Throughout this document, values are a machine-learned model's estimates of what the named functional would produce, not calculations or measurements. Some random noise has been added.

The binding energy (energy released when two neutral defects form a neutral pair) for a complex of substitutional F on the O site and a single Bi atom replacing O at nearest-neighbour separation in SnO2 (P42/mnm), according to estimated HSE06, is 0.6 eV.
Property: segregation energy; system: an interstitial Hf atom at the buried interface of amorphous PrYO3-covered Ge(001) (remark: an idealized interface; a learned potential made the glass); estimated r2SCAN value: -4.3 eV.
For the Li_Cu substitutional defect immediately neighbouring Zr occupying one Cu site in Cu2O (Pn-3m), the estimated HSE06 binding energy (separated minus paired, all defects neutral) is 0.81 eV.
The cumulative binding energy obtained with estimated HSE06 for the AsB3V cluster in Ge (Fd-3m) (remark: all defects neutral) is 1.9 eV.
Here the binding energy for the 1NN complex of the Sb_O substitutional defect with the N_i defect in La2O3 (remark: all defects neutral) is given by estimated HSE06 as 1.71 eV.
